compound & symmetry & functional & remark & result \\
\hline
a-La$_{0.46}$Zr$_{0.26}$Si$_{0.14}$Al$_{0.14}$O$_x$ & - & ML-r²SCAN+rVV10 & a learned potential made the glass & tensile modulus 95 GPa \\
amorphous Hf57Ni43 oxide & - & ML-r²SCAN+rVV10 & a learned potential made the glass & formation energy -3.08 eV per atom \\
a-Zn$_{0.41}$P$_{0.4}$Ga$_{0.19}$O$_x$ & - & ML-r²SCAN+rVV10 & a learned potential made the glass & tensile modulus 67 GPa \\
monoclinic Zn$_2$O(CN$_2$) & C2/c & ML-r²SCAN & - & electron effective mass 0.57 m_e \\